1. amorphous Ti35Zr34Ca31: ML-r2SCAN (remark: a learned potential made the glass) ΔE_f 0.27 eV per atom
2. amorphous Ti47Al33Ta20 oxide: ML-r²SCAN+rVV10 (remark: a learned potential made the glass) ΔE_f -3.21 eV per atom
3. amorphous Pt41Si40Zr19 oxide: ML-r²SCAN+rVV10 (remark: a learned potential made the glass) ΔE_f -2.51 eV per atom
4. amorphous Si38Hf34La28 oxide: ML-r²SCAN+rVV10 (remark: a learned potential made the glass) ΔE_f -3.47 eV per atom
5. amorphous Ge32Sb21Se47 (at.%): ML-r²SCAN+rVV10 (remark: a learned potential made the glass) ΔE_f -0.09 eV per atom
6. amorphous B70H10Si11N9 at 2.358 g/cm³: ML-r²SCAN+rVV10 (remark: a learned potential made the glass) ΔE_f 0.04 eV per atom
7. amorphous Ga31Bi69: ML-r²SCAN+rVV10 (remark: a learned potential made the glass) ΔE_f 0.07 eV per atom
8. amorphous W71Y29 (at.%): ML-r2SCAN (remark: a learned potential made the glass) ΔE_f 0.47 eV per atom
9. amorphous Ti38Hf13Ge49 (at.%): ML-r²SCAN+rVV10 (remark: a learned potential made the glass) ΔE_f -0.45 eV per atom
10. amorphous Co55Ga23Zr22: ML-r2SCAN (remark: a learned potential made the glass) ΔE_f -0.16 eV per atom
11. amorphous Si74Y20Ca6 oxynitride with 5% N: ML-r²SCAN+rVV10 (remark: a learned potential made the glass) ΔE_f -3.05 eV per atom
12. amorphous Fe38Nb16Si46 (at.%): ML-r2SCAN (remark: a learned potential made the glass) ΔE_f -0.13 eV per atom
13. amorphous Mo10Ge63N27 (at.%): ML-r2SCAN (remark: a learned potential made the glass) ΔE_f 0.09 eV per atom
14. amorphous In50Ga28Sn14Zn8 oxide: ML-r²SCAN+rVV10 (remark: a learned potential made the glass) ΔE_f -1.82 eV per atom
15. amorphous Ta49Si20Te31 (at.%): ML-r²SCAN+rVV10 (remark: a learned potential made the glass) ΔE_f -0.20 eV per atom
16. amorphous (SrO)0.475(BaO)0.376(Ta2O5)0.105(SiO2)0.044: ML-r²SCAN+rVV10 (remark: a learned potential made the glass) ΔE_f -3.14 eV per atom
17. amorphous B57Sr32Y11 oxide: ML-r²SCAN+rVV10 (remark: a learned potential made the glass) ΔE_f -3.02 eV per atom
18. amorphous Si0.62B0.38O0.724N0.724: ML-r²SCAN+rVV10 (remark: a learned potential made the glass) ΔE_f -1.81 eV per atom
19. amorphous Si56B26N18 (at.%, ρ = 1.587 g/cm³): ML-r²SCAN+rVV10 (remark: a learned potential made the glass) ΔE_f 0.08 eV per atom
20. amorphous (WO3)0.51(SiO2)0.49: ML-r²SCAN+rVV10 (remark: a learned potential made the glass) ΔE_f -2.51 eV per atom
21. amorphous Si51Al33Ti16 oxide: ML-r²SCAN+rVV10 (remark: a learned potential made the glass) ΔE_f -3.06 eV per atom
22. amorphous Si74Sb26 oxide: ML-r²SCAN+rVV10 (remark: a learned potential made the glass) ΔE_f -2.55 eV per atom
23. amorphous (Nb2O5)0.42(Al2O3)0.261(ZnO)0.319: ML-r²SCAN+rVV10 (remark: a learned potential made the glass) ΔE_f -2.78 eV per atom
24. amorphous (La2O3)0.272(TiO2)0.503(HfO2)0.172(Ta2O5)0.053: ML-r²SCAN+rVV10 (remark: a learned potential made the glass) ΔE_f -3.59 eV per atom
25. amorphous Ti0.55Sr0.28Hf0.17O0.755N0.643: ML-r²SCAN+rVV10 (remark: a learned potential made the glass) ΔE_f -2.54 eV per atom
26. amorphous Ir33Fe6Si61 (at.%): ML-r2SCAN (remark: a learned potential made the glass) ΔE_f -0.36 eV per atom
27. amorphous (Y2O3)0.724(ZrO2)0.155(WO3)0.121: ML-r²SCAN+rVV10 (remark: a learned potential made the glass) ΔE_f -3.69 eV per atom
28. amorphous Si52Al38Bi10 oxynitride with 50% N: ML-r²SCAN+rVV10 (remark: a learned potential made the glass) ΔE_f -1.96 eV per atom
29. amorphous Si55N45 (at.%, ρ = 2.301 g/cm³): ML-r²SCAN+rVV10 (remark: a learned potential made the glass) ΔE_f -0.66 eV per atom
30. amorphous Sb48Te7Se45 (at.%): ML-r²SCAN+rVV10 (remark: a learned potential made the glass) ΔE_f -0.11 eV per atom
31. amorphous Zr17Se63Te20: ML-r²SCAN+rVV10 (remark: a learned potential made the glass) ΔE_f -0.48 eV per atom
32. amorphous Ge21Te56Se23: ML-r²SCAN+rVV10 (remark: a learned potential made the glass) ΔE_f -0.01 eV per atom